Rough figures, taken from calculations and perturbed at random

HfZrO4 (Pc), substitutional Si on the Hf site as a nearest neighbour of one N atom in place of a host O atom, an ordered alloy by approximate HSE06 (remark: N_O–Si_Hf(+4) has rearranged away from the named sites) -> binding energy of the +4 complex 3.08 eV
wurtzite GaN, C on N's site next to Si on Ga's site by approximate HSE06 -> neutral binding energy 3.29 eV
monoclinic HfO2 (P21/c), nearest-neighbour pair of the F interstitial and substitutional Sc on the Hf site by approximate HSE06 (remark: the host may rearrange around Sc_Hf–F_i(-1); Sc_Hf–F_i can rearrange into a lower defect; the host may rearrange around F_i(0); F_i can rearrange into a lower defect) -> binding energy (positive if they attract) (Sc_Hf(-1) + F_i(0) → Sc_Hf–F_i(-1)) 0.05 eV
4H-SiC, Mg-on-Si substitution immediately neighbouring N at a site normally held by C by approximate HSE06 -> binding energy, neutral complex from neutral partners 4.11 eV
rhombohedral LaAlO3, Hf on the Al site next to a Mg_Al substitution by approximate HSE06 -> binding energy in the neutral charge state 4.85 eV
quartz-type GeO2, S_O-V_O pair in charge state +2 by approximate r2SCAN -> migration barrier (along [0 0 1]) 2.38 eV
diamond cubic Si (Fd-3m), complex of As in place of one Si atom and an As_Si substitution by approximate HSE06 -> transition level above valence band (+1/0) 0.72 eV
h-BN, complex of B on the N site and C at a N site by approximate HSE06 -> +1/0 level relative to the VBM 1.86 eV
zinc-blende AlAs, Te_As-Te_As complex by approximate HSE06 (remark: the host may rearrange around Te_As–Te_As(0)) -> fixed-charge binding energy for Te_As(+1) + Te_As(+1) + 2 e⁻ → Te_As–Te_As(0) 0.04 eV
α-Al2O3 (R-3c), complex of Si at an Al site and a Zr atom occupying an Al site by approximate HSE06 -> energy of the +2/0 transition above the valence band top 6.12 eV
monoclinic ZrO2 (P21/c), Cl on O's site next to a vacancy of O by approximate HSE06 (remark: Cl_O–v_O(+5) may not be converged) -> transition level above valence band (+5/+3) -0.14 eV
diamond-cubic Ge, tin atom occupying a germanium site next to an extra, interstitial fluorine atom by approximate HSE06 -> charge-conserving binding energy for Sn_Ge(0) + F_i(-1) → Sn_Ge–F_i(-1) -0.22 eV
hexagonal La2O3, complex of Zr on the La sublattice and one Si atom in place of a host La atom at nearest-neighbour separation by approximate HSE06 (remark: the host may rearrange around Si_La–Zr_La(0); a level of Zr_La(0) may be missing) -> binding energy for all-neutral constituents 0.84 eV
wurtzite ZnO, N replacing an O atom paired with S on the O site by approximate HSE06 (remark: N_O–S_O can rearrange into a lower defect) -> complex binding energy, N_O(+2) + S_O(0) → N_O–S_O(+2) 1.46 eV
bixbyite Y2O3, Zr at an Y site next to substitutional Zr on the Y sublattice by approximate HSE06 -> binding energy (positive if they attract) (Zr_Y(0) + Zr_Y(0) → Zr_Y–Zr_Y(0)) 0.15 eV
beta-Ga2O3, lithium atom at an interstitial site beside carbon replacing an oxygen atom by approximate HSE06 -> +1/-1 charge-state transition energy above the VBM 3.76 eV
zinc-blende GaAs, one Te atom in place of a host As atom as a nearest neighbour of a vacancy on the As sublattice by approximate HSE06 (remark: the host may rearrange around Te_As–v_As(0); Te_As–v_As can rearrange into a lower defect; v_As can rearrange into a lower defect) -> pair binding energy (Te_As(+1) + v_As(-1) → Te_As–v_As(0)) 0.36 eV
fcc Ir, vacancy-mediated In_Ir (V_Ir partner) by approximate r2SCAN -> migration barrier (in all three dimensions) 2.55 eV
InGaZnO4 (P2/m), complex of substitutional Mg on the Zn sublattice and Si substituting for Ga, an ordered alloy by approximate HSE06 -> pair binding energy (Mg_Zn(0) + Si_Ga(+1) → Mg_Zn–Si_Ga(+1)) -0.25 eV
low quartz (SiO2), nearest-neighbor pair of gallium replacing a silicon atom and carbon on the oxygen site by approximate HSE06 (remark: C_O–Ga_Si(+3) can rearrange into a lower defect; C_O–Ga_Si(+3) may not be converged; C_O–Ga_Si(+1) has rearranged away from the named sites; C_O–Ga_Si can rearrange into a lower defect; the host may rearrange around C_O–Ga_Si(+3)) -> transition level above valence band (+3/+1) 1.49 eV
tetragonal SrTiO3 (I4/mcm), vacancy of O next to a vacancy of Ti by approximate HSE06 (remark: sensitive to the host's soft mode; the perfect host can distort, which the reference lacks; the host may rearrange around v_O–v_Ti(+2); a lower state of v_O–v_Ti(+2) may be missing; the host may rearrange around v_Ti(0); v_Ti can rearrange into a lower defect) -> stabilization energy of the pair in v_O(+2) + v_Ti(0) → v_O–v_Ti(+2) 0.57 eV
TiO2 (I41/amd), migration of interstitial argon, anatase, charge 0 by approximate HSE06 -> rate-limiting migration barrier (in all three dimensions) 0.17 eV
InGaAs2, mobile interstitial O in charge state 0, ordered zinc-blende by approximate r2SCAN -> long-range migration barrier (within the (0 0 1) plane) 1.67 eV
zinc-blende ZnTe, Al occupying one Zn site adjacent to the Al_Zn substitutional defect by approximate HSE06 -> transition level above valence band (+2/0) 1.85 eV
cubic Sc2O3, Mg_Sc-N_O complex by approximate HSE06 -> stabilization energy of the pair in Mg_Sc(-1) + N_O(+4) → Mg_Sc–N_O(+3) 1.35 eV
cubic CaF2, one H atom in an interstitial position as a nearest neighbour of the Y_Ca substitutional defect by approximate HSE06 -> binding energy of the pair in charge state 0 0.93 eV
WS2 (P63/mmc), interstitial beryllium diffusion, bulk 2H, charge +2 by approximate HSE06 -> hopping barrier for long-range diffusion (within the (0 0 1) plane) 0.89 eV
c-In2O3, nitrogen substituting for oxygen beside aluminum at an indium site by approximate HSE06 -> thermodynamic +1/0 level above the valence band 2.74 eV
hafnon, HfSiO4, B_Si-Ti_Hf pair by approximate HSE06 -> thermodynamic charge transition level (0/-1) from the valence band 1.11 eV
diamond, In_C bound to a nearest-neighbour C vacancy in charge state +1 by approximate HSE06 (remark: At the highest saddle the closed shell isn't the lowest electronic state) -> migration barrier (in all three dimensions) 11.3 eV
zinc-blende ZnSe, diffusing Al interstitials in charge state +1 by approximate r2SCAN -> hopping barrier for long-range diffusion (in all three dimensions) 1.09 eV
zinc-blende GaP, first-neighbour pair formed by Te substituting for P and a vacancy left by a missing Ga atom by approximate HSE06 -> thermodynamic -1/-2 level above the valence band 1 eV